ML estimates for possibly hypothetical materials

triclinic Ca4GeN4 (P-1); ML-r2SCAN; band strength A of the most intense IR absorption: 1260 km/mol
monoclinic CsMo2SbO8 (C2/c); ML-r2SCAN; band strength A of the most intense IR absorption: 2894 km/mol
monoclinic Tl3CeY2S6 (C2/m); ML-r2SCAN; band strength A of the most intense IR absorption: 1524 km/mol
monoclinic SrCaGaGeN (P21/m); ML-r²SCAN and HSE06; band strength A of the most intense IR absorption: 1407 km/mol
rhombohedral CsHf2N3 (R-3m); ML-r2SCAN; band strength A of the most intense IR absorption: 6087 km/mol
monoclinic Cu2TiF8 (C2/m); ML-r²SCAN and HSE06; band strength A of the most intense IR absorption: 1123 km/mol
B3ScO6 (Ia-3); ML-r2SCAN; band strength A of the most intense IR absorption: 4638 km/mol
rhombohedral Sr8MnSb4P2 (R-3c); ML-r²SCAN+rVV10 and r²SCAN; band strength A of the most intense IR absorption: 1085 km/mol
rhombohedral In3ScO6 (R-3); ML-r2SCAN; band strength A of the most intense IR absorption: 2428 km/mol
CrZrTaO6 (P42nm); ML-r²SCAN+U and HSE06; band strength A of the most intense IR absorption: 3067 km/mol
H2MnSiS4 (Pc); ML-r²SCAN and HSE06; band strength A of the most intense IR absorption: 905 km/mol
CaAl2SiO6 (Cc); ML-r2SCAN; band strength A of the most intense IR absorption: 769 km/mol
monoclinic Bi12OsPb3O25 (P21); ML-r2SCAN; band strength A of the most intense IR absorption: 3421 km/mol
orthorhombic Er2SnO4Se (Cmce); ML-r2SCAN; band strength A of the most intense IR absorption: 1191 km/mol
orthorhombic Nd2PtO4 (Cmce); ML-r2SCAN; band strength A of the most intense IR absorption: 1489 km/mol
orthorhombic BaZnSe2 (Pnma); ML-r²SCAN+rVV10 and r²SCAN; band strength A of the most intense IR absorption: 188 km/mol